- Co2RhSi2 [P4/mbm]: ML-DFT-r2SCAN plasma frequency 3.50 eV
- Ga3Al4 [R-3m]: ML-DFT-r2SCAN plasma frequency 9.86 eV
- SrInC4S2 [P-1]: ML-DFT-r2SCAN plasma frequency 3.07 eV
- Zr5BSb3 [P6_3/mcm]: ML-DFT-r2SCAN plasma frequency 2.32 eV
- CuPdS3 [P2_1/m]: ML-DFT-r2SCAN plasma frequency 2.18 eV
- VZn2Ni3Pd2 [Pbam]: ML-DFT-r2SCAN plasma frequency 2.75 eV
- Y3Cd3In8Ir [I4/mmm]: ML-DFT-r2SCAN plasma frequency 3.99 eV
- La3Y12Sc3Fe [P3]: ML-DFT-r2SCAN plasma frequency 1.29 eV
- Ti4Al3Ga4Co12Ni [C2/m]: ML-DFT-r2SCAN plasma frequency 2.55 eV
- Ca3CeZr3Hg2Ir3 [Pnma]: ML-DFT-r2SCAN plasma frequency 1.91 eV
- MgSc2Sn [P4/mmm]: ML-DFT-r2SCAN plasma frequency 3.40 eV
- Pd2SnS3 [P-3m1]: ML-DFT-r2SCAN plasma frequency 2.84 eV
- IrSiO4 [Cm]: ML-r2SCAN+U plasma frequency 1.12 eV
- MgAl3GaOs3 [P-31m]: ML-DFT-r2SCAN plasma frequency 3.93 eV
- SrSc2Te [Cmcm]: ML-r2SCAN+rVV10 plasma frequency 1.72 eV
- Mg2Ag6Zn3 [C2/m]: ML-DFT-r2SCAN plasma frequency 7.23 eV
- NbCr2C2 [P6_3/mmc]: ML-DFT-r2SCAN plasma frequency 2.83 eV
- NbTc2Al [Fm-3m]: ML-DFT-r2SCAN plasma frequency 5.84 eV
- Lu2CuAl3 [R-3m]: ML-DFT-r2SCAN plasma frequency 4.96 eV
- HfMn2B2 [I4/mmm]: ML-DFT-r2SCAN plasma frequency 3.75 eV
- Ti2Nb12NiMo3Pt2 [Amm2]: ML-DFT-r2SCAN plasma frequency 3.16 eV
- Y4SnBiSe2 [R3m]: ML-r2SCAN+rVV10 plasma frequency 2.99 eV
- Ca2ScPt7P3 [I-4m2]: ML-DFT-r2SCAN plasma frequency 2.59 eV
- Ba6MnGa4CuIrAu18 [P4/nmm]: ML-DFT-r2SCAN plasma frequency 3.37 eV
- Co2Pd5TlAs2 [I4/mmm]: ML-DFT-r2SCAN plasma frequency 3.33 eV
- Ta2PtC2 [I4/mmm]: ML-DFT-r2SCAN plasma frequency 4.85 eV
- Sr6Ca7 [R-3m]: ML-DFT-r2SCAN plasma frequency 1.93 eV
- Sc4GeS3 [I4/mmm]: ML-DFT-r2SCAN plasma frequency 4.44 eV
- Y3Th2Zr3Cu16 [Pmm2]: ML-DFT-r2SCAN plasma frequency 3.07 eV
- MgZr5NiAs2 [P2/m]: ML-DFT-r2SCAN plasma frequency 2.57 eV
- WPd6Zn [P6_3mc]: ML-DFT-r2SCAN plasma frequency 2.66 eV
- PdRh2Ga [Cmcm]: ML-DFT-r2SCAN plasma frequency 4.13 eV